Crystal, Symmetry, Theory, me* [m_e]
Tl₃FrBr₄, Cmmm, ML-r2SCAN+rVV10, 0.39
Na3Li6Ho2P15, C2/m, ML-DFT-r2SCAN, 0.60